crystal  symmetry  case  functional  remark  result
BiAuBr6  P-1  -  ML-r2SCAN+rVV10  -  formation enthalpy -0.48 eV per atom
KTa₂O₅F  Pna2₁  -  ML-r2SCAN  -  bulk modulus K 126 GPa
PdSeI₂ bilayer  -  -  ML-r2SCAN+rVV10  this method failed a lab check  work of separation W_sep 0.291 J/m²
nickel germanate  Pnma  interchange of one Ni atom and one Ge atom, charge: 0  ML-r2SCAN+U  -  total energy change on exchanging the positions of two nearby atoms 2.84 eV
Zn (0001)–Y₂Si₂O₇ (111) interface  -  -  ML-r2SCAN+rVV10  this method failed a lab check  W_sep 0.57 J/m²
Cu₁₁Nb₆O₂₆  P1̄  -  ML-G0W0 with spin-orbit coupling  -  predicted E_gap 2.31 eV
YIr₃B₂  P6/mmm  -  ML-r2SCAN  -  mean linear CTE at room temperature 8.4 ppm/°C
Cu (100) on a Sr₃GeO (100) substrate  -  -  ML-r2SCAN+rVV10 with HSE06 band edges  this method failed a lab check  electron injection barrier 0.78 eV
GdSc3O6  Pbca  -  ML-r2SCAN  -  electronic part of the relative permittivity (εel) 4.52
YCoNi₃Ag₃Au₃  R3m  -  ML-r2SCAN  -  plasma energy 3.80 eV
KNaAgSb  Amm2  -  ML-r2SCAN+rVV10  -  predicted E_gap 1.04 eV
Ba₂CoRhGa₆  R3̄m  -  ML-r2SCAN, quasi-harmonic to first order  -  average linear CTE at room temperature (r2SCAN) 13.1 ppm/°C